Machine-learning estimates, not calculations

compound & space group & case & method & result \\
\hline
magnesium oxide MgO & - & nearest-neighbor Zn$_{\mathrm{Mg}}$–La$_{\mathrm{Mg}}$ pair & ML-predicted HSE06 & binding energy (positive if they attract) (La_Mg(+1) + Zn_Mg(-1) + e⁻ → La_Mg–Zn_Mg(-1)) 0.73 eV \\
beta-Si$_{3}$N$_{4}$ & P6$_{3}$/m & nearest-neighbor Zr$_{\mathrm{Si}}$–B$_{\mathrm{Si}}$ pair & estimated HSE06 & binding energy (positive if they attract) (Fermi level at the valence band's top) 0.45 eV \\
monoclinic ZrO2 & P21/c & As on O's site next to Y on Zr's site & ML-predicted HSE06 & binding energy (positive if they attract) (As_O(+3) + Y_Zr(-1) → As_O–Y_Zr(+2)) 0.94 eV \\
zinc-blende GaAs & F-43m & Li on Ga's site next to Mg on Ga's site & ML-predicted HSE06 & binding energy (positive if they attract) (Li_Ga(-1) + Mg_Ga(-1) → Li_Ga–Mg_Ga(-2)) -0.13 eV \\
zinc oxide ZnO & - & nearest-neighbor Cl$_{\mathrm{O}}$–Ca$_{\mathrm{Zn}}$ pair & estimated HSE06 & binding energy (positive if they attract) (Ca_Zn(0) + Cl_O(+1) → Ca_Zn–Cl_O(+1)) -0.08 eV \\
m-HfO$_{2}$ & - & nearest-neighbor Zr$_{\mathrm{Hf}}$–Be$_{\mathrm{Hf}}$ pair & estimated HSE06 & binding energy (positive if they attract) (Fermi level at the conduction band's bottom) 0.02 eV \\
low quartz (SiO$_{2}$) & - & nearest-neighbor Sc$_{\mathrm{Si}}$–Ba$_{\mathrm{Si}}$ pair & estimated HSE06 & binding energy (positive if they attract) (Ba_Si(0) + Sc_Si(0) → Ba_Si–Sc_Si(0)) 2.04 eV \\
tetragonal GeO$_{2}$ & - & nearest-neighbor Cu$_{\mathrm{i}}$–S$_{\mathrm{O}}$ pair & ML-predicted HSE06 & binding energy (positive if they attract) (S_O(+2) + Cu_i(+2) → S_O–Cu_i(+4)) -0.69 eV \\
cubic BN & - & nearest-neighbor H$_{\mathrm{i}}$–P$_{\mathrm{B}}$ pair & ML-HSE06 & binding energy (positive if they attract) (Fermi level at the conduction band's bottom) 1.72 eV \\
gallium nitride GaN & - & nearest-neighbor H$_{\mathrm{i}}$–As$_{\mathrm{Ga}}$ pair & ML-predicted HSE06 & binding energy (positive if they attract) (As_Ga(0) + H_i(-1) → As_Ga–H_i(-1)) 0.77 eV \\
ordered Hf$_{0.5}$Zr$_{0.5}$O$_{2}$ & Pc & nearest-neighbor Be$_{\mathrm{Zr}}$–Be$_{\mathrm{Zr}}$ pair, ordered alloy & estimated HSE06 & binding energy (positive if they attract) (Be_Zr(-2) + Be_Zr(-2) → Be_Zr–Be_Zr(-4)) -0.19 eV \\
Si & - & nearest-neighbor Co$_{\mathrm{i}}$–Se$_{\mathrm{Si}}$ pair & ML-estimated HSE06 & binding energy (positive if they attract) (Se_Si(0) + Co_i(+1) → Se_Si–Co_i(+1)) 0.56 eV \\
α-Al$_{2}$O$_{3}$ & - & nearest-neighbor O$_{\mathrm{i}}$–Zn$_{\mathrm{Al}}$ pair & surrogate HSE06 & binding energy (positive if they attract) (Zn_Al(0) + O_i(+1) → Zn_Al–O_i(+1)) 0.77 eV \\
4H-SiC & - & nearest-neighbor Ge$_{\mathrm{C}}$–B$_{\mathrm{Si}}$ pair & ML-HSE06 & binding energy (positive if they attract) (B_Si(-1) + Ge_C(0) → B_Si–Ge_C(-1)) 0.94 eV \\
monoclinic Ga$_{2}$O$_{3}$ & - & nearest-neighbor Zn$_{\mathrm{Ga}}$–Nb$_{\mathrm{Ga}}$ pair & ML-estimated HSE06 & binding energy (positive if they attract) (Nb_Ga(+1) + Zn_Ga(-1) → Nb_Ga–Zn_Ga(0)) 0.58 eV \\
ceria (CeO$_{2}$) & Fm$\bar{3}$m & nearest-neighbor W$_{\mathrm{Ce}}$–Mo$_{\mathrm{Ce}}$ pair & estimated HSE06 & binding energy (positive if they attract) (Mo_Ce(0) + W_Ce(+1) → Mo_Ce–W_Ce(+1)) 0.41 eV \\
gallium phosphide GaP & - & nearest-neighbor Mg$_{\mathrm{Ga}}$–In$_{\mathrm{Ga}}$ pair & ML-HSE06 & binding energy (positive if they attract) (Fermi level at the valence band's top) 0 eV \\
α-SnO & P4/nmm & nearest-neighbor C$_{\mathrm{i}}$–Si$_{\mathrm{O}}$ pair & ML-predicted HSE06 & binding energy (positive if they attract) (Si_O(+4) + C_i(0) → Si_O–C_i(+4)) 1.46 eV \\
2H-WSe$_{2}$ & - & nearest-neighbor Fe$_{\mathrm{i}}$–N$_{\mathrm{Se}}$ pair & ML-predicted HSE06 & binding energy (positive if they attract) (N_Se(-1) + Fe_i(+2) → N_Se–Fe_i(+1)) 1.32 eV \\
2H-MoS$_{2}$ & - & nearest-neighbor Fe$_{\mathrm{Mo}}$–C$_{\mathrm{Mo}}$ pair & ML-HSE06 & binding energy (positive if they attract) (between neutral defects) 0.03 eV \\
indium gallium zinc oxide InGaZnO$_{4}$ & P2/m & nearest-neighbor Sr$_{\mathrm{In}}$–Na$_{\mathrm{Ga}}$ pair, ordered alloy & surrogate HSE06 & binding energy (positive if they attract) (Na_Ga(-2) + Sr_In(-1) → Na_Ga–Sr_In(-3)) -0.68 eV \\
C & Fd-3m & Au on C's site next to W on C's site & ML-predicted HSE06 & binding energy (positive if they attract) (between neutral defects) 6.91 eV \\
aluminum nitride AlN & - & nearest-neighbor Sn$_{\mathrm{Al}}$–La$_{\mathrm{Al}}$ pair & ML-HSE06 & binding energy (positive if they attract) (La_Al(0) + Sn_Al(-1) → La_Al–Sn_Al(-1)) 0.35 eV \\
bixbyite In$_{2}$O$_{3}$ & - & nearest-neighbor C$_{\mathrm{i}}$–La$_{\mathrm{In}}$ pair & ML-predicted HSE06 & binding energy (positive if they attract) (La_In(0) + C_i(+4) → La_In–C_i(+4)) 0.34 eV \\